Surrogate-model predictions

compound	system	functional	pair binding energy for Al_Ge (q = -1) + Te_Ge (q = +2) ⇌ (Al_Ge-Te_Ge) (q = +1) (energy cost of separating the pair) [eV]
diamond-cubic germanium	pair made of substitutional tellurium and substitutional aluminum (TeGe–AlGe)	ML-predicted HSE06 hybrid DFT	0.84